Formula & Space group & Method & Predicted band gap E$_{g}$ [eV] \\
\hline
Ca3AlAs3 & Pnma & ML-HSE06 & 1.36 \\
SrCaZnO3 & P-1 & ML-HSE06 & 4.26 \\
Ca2Lu6Ge9N12O11 & Pmmn & ML-HSE06 & 3.34 \\
La2Sn2O5 & R-3m & ML-HSE06 & 2.37 \\
SrPuO3 & R-3 & ML-DD-r2SCANH with spin-orbit coupling & 3.58 \\
S5 Si1 Sr2 Zn1 & P2$_{1}$ & ML-HSE06 & 3.68 \\
Sr3Sc2Hg4F20 & P-1 & ML-HSE06 & 4.53 \\
Ge3 O15 Sr3 Ti1 Zr2 & C2/c & ML-DD-r2SCANH with spin-orbit coupling & 6.22 \\
As32 Be16 Ge8 Mo1 Ti7 & P-4 & ML-HSE06 & 0.82 \\
Ba3 Bi1 Ir2 O9 & P2/m & ML-HSE06 & 0.42 \\
Ba1 Cr1 O5 Sr2 & Cc & ML-HSE06 & 3.15 \\
Sr$_{3}$P$_{7}$H$_{24}$C$_{9}$N$_{3}$O$_{27}$ & P2/c & ML-HSE06 & 5.97 \\
TlSbS$_{2}$ (thallium antimony sulfide) & P2$_{1}$/c & ML-HSE06 & 1.86 \\
Ag3 Sc1 Se3 & P2$_{1}$/m & ML-HSE06 & 1.18 \\
Al5 La1 Mn3 Sr1 & Cmcm & ML-HSE06 & 0.00 \\
Sr2MgSi2O7 & P-421m & ML-HSE06 & 6.30 \\
Bi7 Sn1 & P1 & ML-HSE06 & 0.00 \\
Br3 Cu2 Fr1 & Pnma & ML-HSE06 & 3.17 \\
Co7Sc22O40 & C2 & ML-HSE06 & 4.20 \\
La1 P1 Se4 & P-1 & ML-GW (G0W0@r2SCAN) & 2.70 \\
N2 Na1 O6 Rb1 & P-1 & ML-HSE06 & 5.38 \\
Ge1 Nb1 O4 & Pmmn & ML-HSE06 & 2.91 \\
C2 Ga1 In1 K2 O12 Se2 & R-3c & ML-HSE06 & 5.32 \\
Ag2 C2 Ca4 Ge1 Ni4 & I4/mmm & ML-HSE06 & 0.00 \\